Surrogate-model predictions:

ML-HSE06 hybrid DFT predicts that TcCuGeF$_{11}$ [C2/m] has a predicted band gap E$_g$ of 2.9 eV. an ML model of the study of adsorption in HSE06+D4 (starting from r2SCAN's structures) gives Mn$_2$CuSr$_4$O$_9$(111) [P1] a ΔE_N* (HSE06+D4) of 1.7 eV. an ML model of the study of a defect (r2SCAN, against HSE06's band edges) gives an Ag-on-Zn substitution (Ag$_{Zn}$) in Ta$_2$Zn$_4$O$_9$ [P-3c1] (remark: further charges may be stable) a defect formation energy at mid-gap under the most favorable growth conditions of 1.0 eV. ML-HSE06 hybrid DFT gives a N-on-O substitution (N$_{O}$) in CdHgO$_2$ [R-3m] (remark: further charges may be stable) a (+1/0) CTL above the VBM of 0.6 eV. ML-r2SCAN meta-GGA predicts that SrTi$_8$Te$_{11}$Pb$_2$O$_8$(11-2) [P-1] has a surface energy σ of 0.2 J m-2. ML-r2SCAN meta-GGA gives Ni$_2$YGe$_2$ [P4/nmm] a Drude plasma frequency of 4.8 eV. ML-r2SCAN meta-GGA predicts that Ta$_3$CdCu$_3$BaO$_{12}$(20-23) [P-6m2] has a surface energy σ of 1.0 J m-2. ML-r2SCAN+rVV10 predicts that Tc(0001) grown on LaCuOSe(102) (remark: this method failed a lab check) has an ideal work of separation of 1.8 J m-2. ML-HSE06 + spin-orbit coupling predicts that an In$_{0.5625}$Ga$_{0.4375}$As$_{0.3125}$P$_{0.6875}$/Ga$_{0.0625}$In$_{0.9375}$As heterostructure on a (001) InP substrate (remark: this method failed a lab check) has a conduction band step from the first layer to the second layer of -0.5 eV. ML-r2SCAN meta-GGA predicts that Zn$_2$Au$_2$Ag [P-42$_1$m] has an intrinsic resistivity at 300 K of 10 μΩ·cm. ML-r2SCAN+rVV10 predicts that the (110) surface of SnMoO4 [I41md] has a surface energy σ of 1.4 J m-2. ML-DD-RSH-CAM gives a missing S atom (v$_{S}$) in Fe$_2$SrS$_4$ [P2$_1$/c] (remark: further charges may be stable) an acceptor ionization energy (0/-1) of 2.5 eV. ML-r2SCAN meta-GGA predicts that Be$_2$SrAs$_2$(10-11) [P-3m1] has an ionization energy of 3.6 eV. ML-r2SCAN+rVV10 with HSE06 band edges gives P-3m1 Sb2Te(0001) on R-3 CaPdF6(01-12) (remark: this method failed a lab check) a Schottky barrier height for electrons of 0.7 eV. ML-r2SCAN meta-GGA predicts that WSmO$_4$Br(101) [C2/m] has a surface energy σ of 0.4 J m-2. ML-r2SCAN meta-GGA predicts that InFeO$_3$(0001) [R-3] has a surface energy σ of 1.1 J m-2. ML-r2SCAN meta-GGA predicts that Sn$_7$Se$_4$(021) [P2$_1$2$_1$2] has a CO adsorption energy (r2SCAN) of -0.3 eV. ML-r2SCAN meta-GGA gives GaCuPdSc(110) [F-43m] a surface energy σ of 1.4 J m-2. ML-r2SCAN meta-GGA predicts that Ga$_4$Rb$_2$PoTe$_8$ [C2] has a bulk modulus of 15 GPa. ML-HSE06 hybrid DFT predicts that Sc13H15P3O2 [P4/nmm] has a predicted band gap E$_g$ of 0.0 eV. ML-HSE06 hybrid DFT predicts that a Se-on-Sb substitution (Se$_{Sb}$) in ThBaSb$_2$ [R-3m] (remark: further charges may be stable) has a (+1/0) CTL above the VBM of 0.4 eV. ML-HSE06 hybrid DFT gives Ti$_{18}$H$_{16}$CoN$_{14}$O$_2$ [P-1] a predicted band gap E$_g$ of 0.0 eV. ML-r2SCAN+rVV10 with HSE06 band edges predicts that single-layer BiOBr on a Ti(10-11) electrode (remark: this method failed a lab check) has a Schottky barrier height for electrons of -0.5 eV. ML-r2SCAN meta-GGA predicts that dilute-limit Nb incorporation in cobalt (Co) [Im-3m] has a solution enthalpy referenced to the pure solute element of 0.0 eV. ML-r2SCAN meta-GGA predicts that NbBiBa$_2$O$_6$(20-1) [C2/m] has an ionization energy of 3.9 eV. ML-r2SCAN+U gives Fe3VPb2(BrO4)6 [R3] a bulk modulus of 41 GPa. ML-r2SCAN meta-GGA gives Tl$_6$ClO$_{12}$(0001) [R-3] a work function Φ of 6.3 eV. ML-r2SCAN meta-GGA gives Ni6InAs [P4/mmm] a bulk modulus of 189 GPa. ML-r2SCAN meta-GGA gives Pt$_3$Ni$_5$ [P3m1] an intrinsic resistivity at 300 K of 6 μΩ·cm. ML-r2SCAN+rVV10 gives a (1-11) slab of C18H15AlCl3P [P-1, triclinic] a surface energy σ of 0.1 J m-2. ML-r2SCAN with HSE06 band edges gives a missing Ti atom (Va$_{Ti}$) in V$_2$TiO$_7$ [R-3] (remark: further charges may be stable) an acceptor ionization energy (0/-1) of 1.6 eV. ML-r2SCAN+rVV10 predicts that HfAl3Ga3SnS9 [P2] has a G-modulus of 21 GPa.